At the ML-r2SCAN with spin–orbit coupling level, Sc2H2F3I (space group P3m1) shows a spin-orbit-induced spin splitting in the valence band of 5.39 meV.